Calculated results with some random noise added

crystal & space group & system & functional & remark & result \\
\hline
wurtzite beryllium oxide & - & vacancy-mediated cadmium diffusion on the beryllium sublattice, -2 charge state & approximate HSE & - & energy barrier for migration within the (0 0 1) plane 2.06 eV \\
β-gallium oxide & - & nitrogen hopping between interstitial positions, +1 charge state, unpaired electrons: 2 & approximate HSE & If the spin changes on the way, to 0 unpaired electrons, the barrier in r2SCAN could be as low as 1.16 eV, or lower if opposite spins part; If the spin changes on the way, to 0 unpaired electrons, the barrier in HSE06 could be as low as 1.17 eV, or lower if opposite spins part; In r2SCAN, in the smaller cell, this record's own spin lies at only 1.11 eV at the highest saddle of the path with 0 unpaired electrons & migration barrier along [0 1 0] 2.46 eV \\
zinc-blende boron arsenide & - & iron hopping between interstitial positions, neutral, unpaired electrons: 2 & approximate r²SCAN & - & migration energy (Em) for three-dimensional transport 2.19 eV \\
bixbyite scandium oxide & - & vacancy-mediated germanium diffusion on the scandium sublattice, -2 charge state & approximate r²SCAN & - & migration energy (Em) for three-dimensional transport 3.09 eV \\
orthorhombic disilicon dinitride oxide & - & hydrogen hopping between interstitial positions, +1 charge state & approximate r²SCAN & - & migration barrier along [0 0 1] 1.6 eV \\
Si & Fd-3m & B migration by the interstitial mechanism, diamond-cubic, charge -1 & approximate HSE & - & migration energy (Em) for three-dimensional transport 0.56 eV \\
rock-salt magnesium oxide & - & palladium hopping between interstitial positions, +2 charge state & approximate HSE & - & migration energy (Em) for three-dimensional transport 1.11 eV \\
bixbyite yttrium oxide & - & phosphorus hopping between interstitial positions, -1 charge state & approximate r²SCAN & - & migration energy (Em) for three-dimensional transport 0.75 eV \\
C & Fd-3m & Zn migration by the interstitial mechanism, diamond-cubic, charge +2 & approximate r²SCAN & - & migration energy (Em) for three-dimensional transport 0.34 eV \\
α-quartz germanium dioxide & - & sodium hopping between interstitial positions, +1 charge state & approximate HSE & 1 of the search's elastic bands or relaxations gave no result, which could hide a lower path & migration barrier along [0 0 1] 0.73 eV \\
hcp ruthenium & - & vacancy-mediated vanadium diffusion on the ruthenium sublattice & approximate r²SCAN & - & migration energy (Em) for three-dimensional transport 2.13 eV \\
rock-salt zirconium nitride & - & vacancy-mediated cobalt diffusion on the zirconium sublattice & approximate r²SCAN & The lowest form has the vacancy as far from the guest as the definition allows, so they may repel, and be kept together only by the definition & migration energy (Em) for three-dimensional transport 3.05 eV \\
garnet YAG & - & bromine hopping between interstitial positions, -1 charge state & approximate r²SCAN & In r2SCAN a form with the displaced host atom further from the guest, or the host further rearranged, lies up to 0.9 eV below the lowest compact form & migration energy (Em) for three-dimensional transport 1.41 eV \\
BN & P63/mmc & Co migration by the interstitial mechanism, hexagonal, charge +1, unpaired electrons: 2 & approximate r²SCAN & - & energy barrier for migration within the (0 0 1) plane 0.95 eV \\
tetragonal strontium titanate & - & boron hopping between interstitial positions, +3 charge state & approximate HSE & - & migration energy (Em) for three-dimensional transport 1.43 eV \\
bulk 2H-tungsten diselenide & - & calcium hopping between interstitial positions, +2 charge state & approximate r²SCAN & r2SCAN's barrier changed by -0.26 eV from the smaller supercell to the larger, so it may not be converged in the cell's size & energy barrier for migration within the (0 0 1) plane 1.37 eV \\
zircon-type hafnium silicate & - & arsenic hopping between interstitial positions, -1 charge state & approximate r²SCAN & - & migration barrier along [0 0 1] 0.12 eV \\
monoclinic zirconia & - & nickel hopping between interstitial positions, +2 charge state & approximate r²SCAN & At the highest saddle the closed shell isn't the lowest electronic state; If the spin changes on the way, to 2 unpaired electrons, the barrier in r2SCAN could be as low as 3.06 eV; If the spin changes on the way, to 2 unpaired electrons, the barrier in HSE06 could be as low as 2.79 eV & energy barrier for migration within the (1 0 0) plane 3.93 eV \\
Co & P63/mmc & Pt migration by the vacancy mechanism, hcp, on Co's site, paired with a vacancy of Co & approximate r²SCAN & - & migration energy (Em) for three-dimensional transport 1.19 eV \\
hcp titanium & - & vacancy-mediated magnesium diffusion on the titanium sublattice & approximate r²SCAN & - & energy barrier for migration within the (0 0 1) plane 1.01 eV \\
ordered ferroelectric HZO & - & silicon hopping between interstitial positions, +4 charge state & approximate r²SCAN & - & migration barrier along [1 0 0] 2 eV \\
zinc-blende cadmium telluride & - & iron hopping between interstitial positions, +1 charge state, unpaired electrons: 3 & approximate r²SCAN & The search reached its limit of time before it had tried every likely hop, so a lower path is likelier than usual & migration energy (Em) for three-dimensional transport 0.26 eV \\
wurtzite gallium nitride & - & sodium hopping between interstitial positions, +1 charge state & approximate r²SCAN & - & migration barrier along [0 0 1] 2.34 eV \\
wurtzite zinc oxide & - & palladium hopping between interstitial positions, +1 charge state, unpaired electrons: 1 & approximate HSE & - & energy barrier for migration within the (0 0 1) plane 0.63 eV \\
ZnSe & F-43m & Zr migration by the interstitial mechanism, zinc-blende, charge +2, unpaired electrons: 2 & approximate HSE & The search reached its limit of time before it had tried every likely hop, so a lower path is likelier than usual; If the spin changes on the way, to 0 unpaired electrons, the barrier in r2SCAN could be as low as 0.74 eV; If the spin changes on the way, to 0 unpaired electrons, the barrier in HSE06 could be as low as 0.90 eV & migration energy (Em) for three-dimensional transport 1.62 eV \\
zinc-blende ZnTe & - & vacancy-mediated silicon diffusion on the zinc sublattice, neutral & approximate HSE & - & migration energy (Em) for three-dimensional transport 2.22 eV \\
MoS2 & P63/mmc & Ni migration by the interstitial mechanism, bulk 2H, charge 0 & approximate HSE & - & energy barrier for migration within the (0 0 1) plane 1.46 eV \\
wurtzite aluminum nitride & - & vacancy-mediated yttrium diffusion on the aluminum sublattice, -3 charge state & approximate r²SCAN & - & energy barrier for migration within the (0 0 1) plane 3.15 eV \\
cuprite cuprous oxide & - & manganese hopping between interstitial positions, +1 charge state, unpaired electrons: 4 & approximate r²SCAN & In r2SCAN a form with the displaced host atom further from the guest, or the host further rearranged, lies up to 0.3 eV below the lowest compact form & migration energy (Em) for three-dimensional transport 0.49 eV \\
monoclinic hafnium oxide & - & fluorine hopping between interstitial positions, -1 charge state & approximate HSE & - & energy barrier for migration within the (1 0 0) plane 1.55 eV \\
zircon-type ZrSiO₄ & - & antimony hopping between interstitial positions, +3 charge state & approximate HSE & - & migration barrier along [0 0 1] 1.63 eV \\
rutile tin dioxide & - & vanadium hopping between interstitial positions, +4 charge state, unpaired electrons: 1 & approximate r²SCAN & - & migration barrier along [0 0 1] 0.78 eV \\